A fitted model's guesses for materials that may not exist:

With ML-HSE06 on a learned potential's paths, we obtain for Zn vacancy diffusion in Zr₇Zn₂O₁₆ in R3̄, rhombohedral (ion charge: 2, path: the easiest) a migration energy of 1.17 eV. Calculations on In migration by the vacancy mechanism in Na2InIrS4 in R-3m (charge: 1, path: the easiest) with ML-r²SCAN on a learned potential's paths yield a migration energy of 1.44 eV. Calculations on Hf vacancy diffusion in Ti₂Hf₃GeB₈ in P6̄m2, hexagonal (path: the easiest) with ML-r²SCAN on a learned potential's paths yield a migration energy of 4.28 eV. With ML-r²SCAN on a learned potential's paths, we obtain for La migration by the interstitial mechanism in GaLaP2 in I-42d (charge: 3, path: the easiest) a migration energy of 0.96 eV. With ML-r²SCAN on a learned potential's paths, we obtain for O vacancy diffusion in MnBe₂O₄ in P4₃22, tetragonal (ion charge: -2, path: the easiest) a migration energy of 1.52 eV. Calculations on Sb vacancy diffusion in Sr₃SbAs in Pmmn, orthorhombic (ion charge: 3, path: the easiest) with ML-HSE06 on a learned potential's paths yield a migration energy of 1.57 eV. Calculations on Sr vacancy diffusion in Mg₅Sr₇Ge₇S₄O₂₂ in P3, trigonal (ion charge: 2, path: the easiest) with ML-r²SCAN on a learned potential's paths yield a migration energy of 1.47 eV. Calculations on migration of the Sr interstitial in SrGe₄O₉ in P321, trigonal (ion charge: 2, path: the easiest) with ML-r²SCAN on a learned potential's paths yield a migration energy of 0.99 eV. With ML-HSE06 on a learned potential's paths, we obtain for Al migration by the vacancy mechanism in CaAl2O4 in P6322 (charge: 2, path: the easiest) a migration energy of 1.43 eV. With ML-r²SCAN+rVV10 on a learned potential's paths, we obtain for migration of the Sr interstitial in CdSr₁₀Te₃Se₈ in R3m, rhombohedral (ion charge: 2, path: the easiest) a migration energy of 1.09 eV. With ML-r²SCAN+U on a learned potential's paths, we obtain for O vacancy diffusion in WSr₂SiO₆ in C2/m, monoclinic (ion charge: -2, path: the easiest) a migration energy of 1.25 eV. Calculations on O migration by the interstitial mechanism in Ba2CuCaO4 in P-3m1 (charge: -2, path: the easiest) with ML-HSE06 on a learned potential's paths yield a migration energy of 1.21 eV. Calculations on O vacancy diffusion in Ti₄Cd₃BaO₁₂ in I4mm, tetragonal (ion charge: -2, path: the easiest) with ML-HSE06 on a learned potential's paths yield a migration energy of 0.54 eV. Calculations on Ba vacancy diffusion in TiSnBa₂O₆ in Fm3̄m, cubic (ion charge: 2, path: the easiest) with ML-r²SCAN on a learned potential's paths yield a migration energy of 4.60 eV. With ML-r²SCAN on a learned potential's paths, we obtain for Bi migration by the vacancy mechanism in LiBiO3 in R3c (charge: 3, path: the easiest) a migration energy of 2.19 eV. With ML-HSE06 on a learned potential's paths, we obtain for Ba vacancy diffusion in BaAs₂ in C2/c, monoclinic (path: the easiest) a migration energy of 0.88 eV.